Estimated by a model fitted to DFT

Compound & Functional & Remark & Result \\
\hline
Pm-3n V3Sn(100) on P42/ncm AuI(001) & estimated r2SCAN+rVV10 & this method failed a lab check: work of separation & separation work 1.1 J/m² \\
TaN(101̄0) (P6̄m2)/Nb₂C(100) interface & estimated r2SCAN+rVV10 & - & separation work 3 J/m² \\
Cs(100)/LuIr₂(100) interface & estimated r2SCAN+rVV10 & - & separation work 1.3 J/m² \\
MoSi₂(110)/In(101) interface & estimated r2SCAN+rVV10 & - & separation work 1.7 J/m² \\
RuAl(110)/LiTaO₃(112̄0) interface & estimated r2SCAN+rVV10 & this method failed a lab check: a work of adhesion's change between two substrates & ideal work of separation (W_sep) 2 J/m² \\
Ag₃AsS₄(010)/trigonal La₂O₃(0001) interface & estimated r2SCAN+rVV10 & - & separation work 0.7 J/m² \\
Im-3m V(111) on Fd-3m Bi2Ru2O7(111) & estimated r2SCAN+rVV10 & - & separation work 5.1 J/m² \\
Nb₃Al₂C(110)/cubic CdS(110) interface & estimated r2SCAN+rVV10 & this method failed a lab check: work of separation & separation work 2 J/m² \\
FeRh(100)/YH₂(110) interface & estimated r2SCAN+rVV10 & - & separation work 2.2 J/m² \\
HoTe(100)/Zn₂SnO₄(001) [spinel (100)] interface & estimated r2SCAN+rVV10 & this method failed a lab check: work of separation & separation work 2 J/m² \\
NiAl(110)/Mo₂B(101) interface & estimated r2SCAN+rVV10 & this method has passed no lab check, and failed one on pairs that react & ideal work of separation (W_sep) 3.7 J/m² \\
Ca₃SiO(110)/Ba₂NF(011̄2) interface & estimated r2SCAN+rVV10 & - & separation work 1.3 J/m² \\
CuS(0001)/TiAl₃(112) interface & estimated r2SCAN+rVV10 & - & separation work 1.9 J/m² \\
RbNdS₂(101̄1)/BAs(110) interface & estimated r2SCAN+rVV10 & - & separation work 0.4 J/m² \\
RhTe(101̄0)/RuAl₂(001) interface & estimated r2SCAN+rVV10 & this method failed a lab check: work of separation & separation work 2.1 J/m² \\
ThGe(100)/Y₃Ge₅(001) interface & estimated r2SCAN+rVV10 & - & separation work 1.5 J/m² \\
TaB(111)/TaAs₂(201̄) interface & estimated r2SCAN+rVV10 & - & separation work 2.9 J/m² \\
WB₂(0001)/PdCu₃(111) interface & estimated r2SCAN+rVV10 & - & separation work 4.4 J/m² \\
LaMg₂(100)/SmRh(110) interface & estimated r2SCAN+rVV10 & - & separation work 2.1 J/m² \\
C2/m Sr2Ru3O10(10-1) on P-4m2 Ga2AsP(100) [zincblende (110)] & estimated r2SCAN+rVV10 & this method failed a lab check: work of separation & separation work 2.2 J/m² \\
Sn(110)/Bi₂Sn₂O₇(110) interface & estimated r2SCAN+rVV10 & this method failed a lab check: work of separation & separation work 0.7 J/m² \\
hexagonal La(0001)/LaFeO₃(110) interface & estimated r2SCAN+rVV10 & this method failed a lab check: work of separation & separation work 2.3 J/m² \\
AlTi₄N₃(0001)/BaMg₂Sb₂(0001) interface & estimated r2SCAN+rVV10 & this method failed a lab check: work of separation & separation work 2.2 J/m² \\
ZnCr₂O₄(100)/PdSe₂(001) interface & estimated r2SCAN+rVV10 & - & separation work 0.6 J/m² \\